Machine-learning estimates, not calculations

According to estimated r2SCAN+rVV10, AlB2-type ThNi₂(0001) on t-HfO₂(100) (remark: this method failed a lab check: work of separation) has a work of separation of 1.85 J/m².
According to estimated r2SCAN+rVV10, tetragonal FeNi(101) on hexagonal Si₃N₄(10-10) (remark: this method failed a lab check: work of separation) has a work of separation of 2.86 J/m².
According to estimated r2SCAN+rVV10, monoclinic HfS₃(001) on cubic FeSi(110) has a work of separation of 1 J/m².
According to estimated r2SCAN+rVV10, tetragonal AgLaOS(001) on tetragonal AlInP₂(001) [zincblende (100)] has a work of separation of 2.03 J/m².
According to estimated r2SCAN+rVV10, orthorhombic IrGe(001) on orthorhombic Na₃AgO₂(001) (remark: this method failed a lab check: work of separation) has a work of separation of 0.97 J/m².
At the estimated r2SCAN+rVV10 level, the CuPd(110)–Ta-ended TaN(0001) (ε-TaN structure) interface (remark: this method has passed no lab check, and failed one on pairs that react) shows a work of separation of 5.16 J/m².
According to estimated r2SCAN+rVV10, cubic GeTe(110) on tetragonal Ca₂ZnN₂(001) has a work of separation of 0.57 J/m².
According to estimated r2SCAN+rVV10, Pm-3m BaMoO3(100) on Fd-3m LaPt2(111) has a work of separation of 2.93 J/m².
At the estimated r2SCAN+rVV10 level, cubic LaS(100) on cubic GaAs(110) (remark: this method failed a lab check: work of separation) shows a work of separation of 1.15 J/m².
At the estimated r2SCAN+rVV10 level, cubic BAs(111)A on hexagonal Sc₂O₂S(0001) shows a work of separation of 1.78 J/m².
At the estimated r2SCAN+rVV10 level, cubic ThO₂(111) on rhombohedral TlErS₂(0001) shows a work of separation of 0.3 J/m².
According to estimated r2SCAN+rVV10, cubic SrMg(111) on rhombohedral CdCl₂(0001) (remark: this method failed a lab check: work of separation) has a work of separation of 0.49 J/m².
At the estimated r2SCAN+rVV10 level, Fm-3m Pd(110) on Pnma SrRuO3(100) shows a work of separation of 2.45 J/m².
According to estimated r2SCAN+rVV10, β-Co(110) on orthorhombic SrHfO₃(001) (remark: this method failed a lab check: work of separation) has a work of separation of 1.46 J/m².
At the estimated r2SCAN+rVV10 level, cubic LaZn(110) on monoclinic Lu₂WO₆(101) (remark: this method failed a lab check: work of separation) shows a work of separation of 1.7 J/m².
At the estimated r2SCAN+rVV10 level, cubic YPd₃(100) on orthorhombic SrHfO₃(010) (remark: this method failed a lab check: work of separation) shows a work of separation of 2.46 J/m².